ML estimates for possibly hypothetical materials:

Crystal, Symmetry, Case, Functional, Remark, Result
PtRu₂Sc₈, "Imm2, no. 44", -, "ML-r²SCAN, quasi-harmonic to first order", -, mean linear thermal expansion coefficient at room temperature from r2SCAN 10 ppm/K
BaMg14NiO16, P21, -, ML-r²SCAN+U, -, formation energy -2.8 eV/atom
"BaZrO₃/Ca₀.₅Pb₀.₅SnO₃, strained to YInO₃ (001)", -, -, an ML model of a dielectric-dependent hybrid + SOC, this method failed a lab check, conduction band step from the first layer to the second layer -0.9 eV
ScYB₂O₆, "P1̄, no. 2", (221)-oriented surface, an ML model of the study of adsorption in HSE06 (starting from r²SCAN's structures), -, E_ads(H) from HSE06 1.4 eV
amorphous Sn76Se16Ga8 oxide, -, -, ML-r2SCAN, a learned potential made the glass, dielectric constant κ (static) 14
Nb2V3Co4SiPt2, Cmm2, "neutral V vacancy, V-rich", ML-r2SCAN, -, defect formation energy 2.2 eV
amorphous Sb7Ga82Se11, -, -, ML-r²SCAN+rVV10, a learned potential made the glass, elastic modulus (E) 68 GPa
amorphous Sc92Sr8 oxynitride with 39% N, -, -, ML-r²SCAN+rVV10, a learned potential made the glass, formation energy E_f -2.9 eV/atom